{"formula": "AgTa2S6", "sg": "C2/m, No. 12", "xc": "ML-r2SCAN+rVV10", "total DOS at the Fermi energy [per eV per atom]": 0.337}
{"formula": "Hf2Zr6Rh", "sg": "P-3m1, No. 164", "xc": "ML-r2SCAN meta-GGA", "total DOS at the Fermi energy [per eV per atom]": 1.10}